crystal; space group; theory; remark; result
NaNbO3/KTa0.5Nb0.5O3 on SrTiO3(001); -; an ML model of a dielectric-dependent hybrid+SOC; this method failed a lab check; ΔE_c (KTa0.5Nb0.5O3 relative to NaNbO3) -0.10 eV
La6IrS5 (10-1) surface; C2/m; ML-r²SCAN; -; E_surf 0.67 J/m^2
In5BiSe; Pnma; ML-r²SCAN; -; predicted band gap 0.00 eV
Ru9Si (110) surface; P4/mmm; ML-r²SCAN; -; workfunction 4.74 eV
La5CoTe4 (110) surface; I4/m; ML-r²SCAN; -; E_surf 0.52 J/m^2
In6Cu3Se11 (02-21) surface; R-3m; ML-r2SCAN+rVV10; -; E_surf 0.48 J/m^2
AgCrZrS4; Cm; ML-r²SCAN; -; bulk modulus K 54 GPa
CoCu12Pd16Pt7 (001) surface; P2/m; ML-r²SCAN; -; E_surf 1.55 J/m^2